WGa12 (P6_3/mmc)
functional: ML-DFT-r2SCAN
highest phonon frequency ω_max: 252 cm-1

La2ScSnN (P4/mmm)
functional: ML-DFT-r2SCAN
solar absorptance at zero transmittance: 52.3 %